Crystal & Space group & Method & Largest site-resolved magnetic moment [Bohr magnetons] \\
\hline
B2Co & I4/mmm & ML-r2SCAN & 0.7 \\